Machine-learning estimates:

ML-r²SCAN run on Ba3TmB9O18 (space group P63/m, #176), neutral point defect V_O, O-rich conditions finished: formation energy = 6.04 eV
ML-r2SCAN+rVV10 run on SrGeTeO6(0001) with a Cu3AsS4(110) overlayer (remark: this method failed a lab check) finished: work of separation = 0.33 J/m²
ML-r²SCAN run on Ag5BO4 (space group P21/c, #14), (101) face, from the bulk band edges finished: ionization energy = 5.53 eV
ML-r2SCAN+rVV10 run on SiTeO (space group P21/c, #14), T/K = 300 finished: isotopically pure lattice thermal conductivity = 2.40 W/(m K)
ML-r²SCAN run on Y5Nb3 (space group Im-3m, #229) finished: formation energy = 0.21 eV/atom
ML-r²SCAN run on Y2MnBi2B2 (space group P-1, #2) finished: shear modulus = 33.9 GPa
ML-r²SCAN run on MoRh3 contact to InAs(001) finished: interface energy = 0.73 J/m²
ML-r2SCAN+U and HSE06 run on Ba3Fe5Ag2F20 (space group Cm, #8) finished: electronic permittivity = 2.61
ML-r²SCAN run on CdPb9O7 (space group Pmc21, #26) finished: estimated band gap = 0.05 eV
ML-r²SCAN run on SrRh3La2 (space group P6/mmm, #191), neutral point defect V_La, La-rich conditions finished: formation energy = 3.23 eV
ML-r2SCAN+rVV10 with HSE06 band edges run on P63/mmc NbSe2(0001) on P21/c La2SiO5(10-1) (remark: this method failed a lab check) finished: electron barrier = 4.73 eV
ML-r2SCAN+rVV10 run on Ge2SnSe4 (space group C2/m), (20-1) surface finished: work function = 4.85 eV
ML-r²SCAN run on Ti3W in contact with ZrO2 (remark: a learned potential made the glass) finished: unrelaxed work of separation = 4.30 J/m²
ML-r2SCAN+rVV10 run on Sb(0001)/MoN-ended δ-MoN-structured MoN(11−20) (remark: this method failed a lab check) finished: work of separation = 1.36 J/m²
ML-HSE06 + SOC run on Ge/In0.4375Al0.125Ga0.4375P heterostructure grown on InP(001) (remark: this method failed a lab check) finished: electron barrier from the first layer into the second = 0.47 eV
ML-r²SCAN run on Sr3LaTiNb3O12 (space group R-3m, #166), (22-43) face finished: surface energy = 1.35 J/m2
ML-r²SCAN run on Ti4AlSi7 (space group I-4m2, #119), (116) face finished: work function = 4.36 eV
ML-r²SCAN run on NaLiHgF6 (space group P312) finished: mean electron effective mass = 9.6 m_e
ML-r²SCAN run on CaZn2Si2 (space group I4/mmm, #139), neutral point defect V_Zn, Zn-rich conditions finished: formation energy = 0.27 eV
ML-r²SCAN run on SrAu2P4 (space group Fddd), Au and Sr on each other's sites, charge: 0 finished: energy to exchange two nearby atoms = 3.18 eV
ML-r2SCAN+rVV10 run on BaSrCu2 (space group P63mc), (10-13) surface finished: surface energy = 0.55 J/m2
ML-r²SCAN run on C11H10Cl2N2 (space group P-1, #2), (001) face finished: surface energy = 0.03 J/m2
ML-HSE06 run on PbZn2O4 (space group P21, #4) finished: estimated band gap = 1.47 eV
ML-r²SCAN run on Ca4Hf6Ge2S3N9 (space group P-62m, #189), neutral point defect V_N, N-rich conditions finished: formation energy = 3.62 eV